A fitted model's guesses for materials that may not exist.

1. trigonal Ra3 Se1 Te2 (P-3m1), (10-11) surface plane, from the bulk band edges: ML-HSE VBM depth below vacuum 4.76 eV
2. YTaO4 (C2/c), (110) surface, from the bulk band edges: ML-r²SCAN VBM depth below vacuum 5.64 eV
3. cubic As1 Pt1 Y1 (F-43m), (110) surface plane, from the bulk band edges: ML-r²SCAN VBM depth below vacuum 3.60 eV
4. monoclinic Cu1 F8 In2 (C2/m), (110) surface plane, from the bulk band edges: ML-r²SCAN+rVV10 VBM depth below vacuum 8.11 eV
5. trigonal Ag1 Cs1 In2 Te4 (P3_121), (10-10) surface plane, from the bulk band edges: ML-HSE VBM depth below vacuum 4.95 eV
6. orthorhombic I8 Mg3 O24 Zn1 (Pnma), (011) surface plane, from the bulk band edges: ML-HSE VBM depth below vacuum 7.73 eV
7. monoclinic Hf1 O5 Ra1 Si1 (C2/c), (100) surface plane, from the bulk band edges: ML-HSE VBM depth below vacuum 6.79 eV
8. trigonal Ni2 O3 Zn1 (P-3m1), (10-10) surface plane, from the bulk band edges: ML-HSE VBM depth below vacuum 7.34 eV
9. orthorhombic La1 N2 Se3 Y3 (Pmma), (211) surface plane, from the bulk band edges: ML-HSE VBM depth below vacuum 4.85 eV
10. tetragonal As2 In3 Li1 S2 (P-4m2), (114) surface plane, from the bulk band edges: ML-r²SCAN+rVV10 VBM depth below vacuum 5.35 eV
11. tetragonal Nd2 O2 Te1 (I4/mmm), (001) surface plane, from the bulk band edges: ML-r²SCAN (remark: 4f levels left out) VBM depth below vacuum 6.20 eV
12. AgBO2 (Cc), (100) surface, from the bulk band edges: ML-HSE VBM depth below vacuum 5.91 eV
13. hexagonal Dy1 H3 O3 (P6_3/m), (10-10) surface plane, from the bulk band edges: ML-r²SCAN (remark: 4f levels left out) VBM depth below vacuum 5.78 eV
14. rhombohedral Ge3 Ni4 O12 Ti1 (R-3), (11-20) surface plane, from the bulk band edges: ML-HSE VBM depth below vacuum 8.22 eV
15. tetragonal Ba2 O4 Ti1 (I4/mmm), (110) surface plane, from the bulk band edges: ML-r²SCAN VBM depth below vacuum 5.40 eV
16. trigonal Ag2 Li4 Te3 (P-3m1), (10-12) surface plane, from the bulk band edges: ML-HSE VBM depth below vacuum 4.83 eV